ML estimates for materials that may not exist (not calculations):

ML-r2SCAN with hybrid band edges gives Zr0.8Al0.2O1.9 on single-layer molybdenum disulfide (remark: a learned potential made the glass; this method failed a lab check) an electron barrier of 2.0 eV.
ML-r2SCAN+rVV10 predicts that tin (100)/ceria (111) (remark: this method failed a lab check) has a work of separation of 0.8 J/m².